Machine-learning estimates, not calculations

Interstitial Cr adjacent to a Si atom occupying a Hf lattice site in orthorhombic hafnium dioxide (space group No. 29) was studied in ML-predicted HSE (remark: shallow levels aren't counted), where its transition level ε(3−/2−) measured from the VBM equals 5.53 eV.
A Cl atom occupying a C lattice site adjacent to an As atom occupying a Si lattice site in 3C-carborundum (space group No. 216) was studied in ML-estimated HSE, where its complex binding energy (positive if bound) for Fermi level at the conduction band minimum equals 0.91 eV.
Within surrogate HSE, a Hf atom occupying a Ga lattice site adjacent to an Al atom occupying a Ga lattice site in wurtzite gallium(III) nitride is found to have a complex binding energy (positive if bound) for Al_{Ga}[0] + Hf_{Ga}[+] → (Al_{Ga}–Hf_{Ga})[+] of 0.02 eV.